Throughout this document, values are a machine-learned model's estimates of what the named functional would produce, not calculations or measurements. Some random noise has been added.

Estimated HSE06 pairing energy (isolated neutral defects minus neutral pair, positive if bound) for a defect pair in GeO2 (P42/mnm) with an interstitial Nb atom next to the Bi-on-Ge substitution: 0.4 eV.
When the first-neighbour pair formed by the Ag_i defect and substitutional vanadium on the In site in In2O3 is treated with estimated HSE06, the defect-pair binding energy (all species neutral, positive for attraction) is -0.1 eV.
Checked the estimated HSE06 pairing energy (isolated neutral defects minus neutral pair, positive if bound) for interstitial B immediately neighbouring the Ag_Mo substitutional defect in MoS2 (P63/mmc) and got 3.22 eV.
For reference, the estimated HSE06 binding energy (energy released when two neutral defects form a neutral pair) for a vacant In site with one Ni atom in place of a host In atom as its nearest neighbour in InP (F-43m) is -0.2 eV.
Estimated pairing energy (isolated neutral defects minus neutral pair, positive if bound) for the nearest-neighbour pair of one Ru atom in place of a host Ti atom and interstitial Cu in TiO2 (I41/amd) (estimated HSE06): 2.4 eV.
Result for a single Sb atom replacing As immediately neighbouring an interstitial C atom in BAs, estimated HSE06 level, pair binding strength (energy by which the neutral pair lies below its separate neutral constituents): 0.47 eV.
We consider the Co_i defect immediately neighbouring an extra W atom between lattice sites in 4H-SiC, for which the estimated HSE06 defect-pair binding energy (all species neutral, positive for attraction) is about 2.3 eV.
